A fitted model's guesses:

When 46Al2O3-38SiO2-16.1TiO2 glass (mol%) is calculated with ML-r2SCAN meta-GGA (remark: a learned potential made the glass), the predicted Eg (with band tails) is 3.2 eV.
We ran ML-HSE06 hybrid DFT on the (110) facet of Nd4Sn3O12 (I-43d) (from the bulk band edges) (remark: 4f levels left out) and found that its ionisation energy is 6.7 eV.
We ran ML-HSE06 with spin–orbit coupling on the interface of Ga0.1875In0.8125As with Hg0.5Zn0.5Se0.3125Te0.6875 on InP(001) (remark: this method failed a lab check) and found that its valence band lineup (In0.8125Ga0.1875As measured from Hg0.5Zn0.5Se0.3125Te0.6875) is -0.2 eV.
When Li2LaGdF8 (I-4) (at 300 K) is calculated with ML-r2SCAN meta-GGA, the κL (isotopically pure) is 3 W/mK.
We ran ML-r2SCAN+rVV10 on NaHoSe2 (R-3m) (calculated at 300 K) and found that its κL (isotopically pure) is 4 W/mK.
We ran ML-r2SCAN on a learned potential's paths on Ag hopping between interstitial positions in silver gallium disulfide (P-1) (ion charge: 1, path: the easiest) and found that its migration energy barrier is 0.2 eV.
We ran ML-HSE06 with spin–orbit coupling on the interface of Ga0.5In0.5P with In0.5Ga0.5As0.125P0.875 on AlAs(110) (remark: this method failed a lab check) and found that its valence band lineup (In0.5Ga0.5P measured from In0.5Ga0.5As0.125P0.875) is -0.1 eV.
We ran ML-HSE06 with spin–orbit coupling on In0.0625Ga0.9375P0.75Sb0.25/In0.25Al0.125Ga0.625As0.875P0.125 on Ge(110) (remark: this method failed a lab check) and found that its valence band lineup (In0.0625Ga0.9375P0.75Sb0.25 measured from In0.25Al0.125Ga0.625As0.875P0.125) is 0.1 eV.
We ran ML-r2SCAN meta-GGA on the (110) facet of MnFe2 (Cmcm) and found that its O adsorption energy (r2SCAN) is -1.3 eV.
When Sc0.36Si0.28Ta0.26Mg0.1O1.345N0.336 glass is calculated with ML-HSE06 hybrid DFT (remark: a learned potential made the glass), the predicted Eg (with band tails) is 4.0 eV.
We ran ML-r2SCAN+rVV10 with HSE06 band edges on the Sr3BiN(110)/MgTiO3(10-14) heterojunction and found that its valence band lineup (Sr3BiN measured from MgTiO3) is 4.8 eV.
When Ni(111) on B-ended TaB2(0001) (aluminium diboride structure) is calculated with ML-r2SCAN+rVV10 (remark: this method failed a lab check), the work of interfacial separation per unit area is 4.2 J m⁻².
When 68.4HfO2-17.1Y2O3-14.5La2O3 glass (mol%) is calculated with ML-r2SCAN+rVV10 (remark: a learned potential made the glass), the formation energy per atom is -3.8 eV/atom.
When the (130) facet of Nb3AuN (Cmcm) is calculated with ML-r2SCAN meta-GGA, the work function Φ is 4.2 eV.
We ran ML-r2SCAN meta-GGA on the neutral Cu vacancy in Mg2Cu2Zn (C2/c) (Cu-rich) and found that its formation energy is 0.7 eV.
We ran ML-r2SCAN meta-GGA on Co12Ni17 (Pm-3m) and found that its B0 is 217 GPa.